Estimated by a model fitted to DFT

## C (space group #227), P–Cu defect pair (P_C–Cu_i)
ML-predicted HSE06 hybrid DFT results
remark: shallow levels aren't counted
(+/2+) CTL above the VBM: 1.96 eV

## rhombohedral LaAlO3 (space group #167), B–vacancy defect pair (B_La–Va_Al)
estimated HSE06 hybrid DFT results
remark: shallow levels aren't counted
(2+/3+) CTL above the VBM: 0.2 eV

## 4H-SiC, Sc–Cl defect pair (Sc_C–Cl_i)
ML-predicted HSE06 hybrid DFT results
remark: shallow levels aren't counted
(+/2+) CTL above the VBM: 0.9 eV

## theta-Al2O3, Hf–Re defect pair (Hf_Al–Re_Al)
ML-estimated HSE06 hybrid DFT results
remark: shallow levels aren't counted
(0/+) CTL above the VBM: 4.74 eV

## alpha-quartz SiO2, F–Li defect pair (F_O–Li_Si)
surrogate HSE06 hybrid DFT results
remark: shallow levels aren't counted
(2−/−) CTL above the VBM: 3.66 eV

## hexagonal BN, Mo–Ni defect pair (Mo_B–Ni_i)
estimated HSE06 hybrid DFT results
remark: shallow levels aren't counted
(−/0) CTL above the VBM: 4.32 eV

## 2H-WS2 (space group P63/mmc), Mg on W's site next to a vacancy of S
surrogate HSE06 hybrid DFT results
remark: shallow levels aren't counted
(−/0) CTL above the VBM: 0.67 eV

## 2H-MoS2 (space group #194), Si–Ni defect pair (Si_Mo–Ni_i)
ML-HSE06 hybrid DFT results
remark: shallow levels aren't counted
(2−/−) CTL above the VBM: 1.37 eV

## AlN, La–N defect pair (La_Al–N_Al)
ML-estimated HSE06 hybrid DFT results
remark: shallow levels aren't counted
(3−/2−) CTL above the VBM: 4.56 eV

## monoclinic Ga2O3, Sb–Ga defect pair (Sb_Ga–Ga_i)
ML-estimated HSE06 hybrid DFT results
remark: shallow levels aren't counted
(+/3+) CTL above the VBM: 3.53 eV

## HfSiO4 (space group I41/amd), Mg on Hf's site next to a vacancy of O
estimated HSE06 hybrid DFT results
remark: shallow levels aren't counted
(0/2+) CTL above the VBM: 0.51 eV

## cassiterite (SnO2), C–Zn defect pair (C_Sn–Zn_Sn)
ML-estimated HSE06 hybrid DFT results
remark: shallow levels aren't counted
(−/0) CTL above the VBM: 1.23 eV

## monoclinic HfO2 (space group #14), La–Na defect pair (La_Hf–Na_Hf)
surrogate HSE06 hybrid DFT results
remark: shallow levels aren't counted
(−/0) CTL above the VBM: 0.85 eV

## monoclinic ZrO2 (space group #14), C–P defect pair (C_Zr–P_Zr)
ML-estimated HSE06 hybrid DFT results
remark: shallow levels aren't counted
(2+/3+) CTL above the VBM: 0.38 eV

## romarchite (SnO), Ge–Mo defect pair (Ge_Sn–Mo_Sn)
ML-HSE06 hybrid DFT results
remark: shallow levels aren't counted
(+/2+) CTL above the VBM: 0.38 eV

## ordered Hf0.5Zr0.5O2 (space group #7), Al–Se defect pair (Al_Zr–Se_O), atomically ordered alloy
ML-estimated HSE06 hybrid DFT results
remark: shallow levels aren't counted
(+/3+) CTL above the VBM: 1.69 eV

## GaN, Mn–O defect pair (Mn_Ga–O_i)
ML-predicted HSE06 hybrid DFT results
remark: shallow levels aren't counted
(0/+) CTL above the VBM: 0.79 eV

## bixbyite In2O3, vacancy–C defect pair (Va_O–C_i)
ML-predicted HSE06 hybrid DFT results
remark: shallow levels aren't counted
(4+/6+) CTL above the VBM: 0.83 eV

## 2H-WSe2 (space group P63/mmc), Re on W's site next to interstitial Li
surrogate HSE06 hybrid DFT results
remark: shallow levels aren't counted
(0/+) CTL above the VBM: 0.91 eV

## AlAs, Al–Na defect pair (Al_As–Na_i)
ML-estimated HSE06 hybrid DFT results
remark: shallow levels aren't counted
(−/0) CTL above the VBM: 1.21 eV

## GaAs, Se–vacancy defect pair (Se_As–Va_Ga)
ML-predicted HSE06 hybrid DFT results
remark: shallow levels aren't counted
(2−/−) CTL above the VBM: 0.45 eV

## hexagonal GeO2, Y–F defect pair (Y_Ge–F_i)
surrogate HSE06 hybrid DFT results
remark: shallow levels aren't counted
(+/2+) CTL above the VBM: 0.49 eV

## ZnO, Ag–vacancy defect pair (Ag_Zn–Va_Zn)
surrogate HSE06 hybrid DFT results
remark: shallow levels aren't counted
(−/0) CTL above the VBM: 0.87 eV